At the ML-r²SCAN+rVV10 level, SCl2 in C2/c (at 300 K) shows a four phonon percent of heat carrying phonons scattering of 22.7. At the ML-r²SCAN+U level, SnSrF₆ in R-3, no. 148 shows a vibrational free energy (50 K) of 46.1 meV/atom.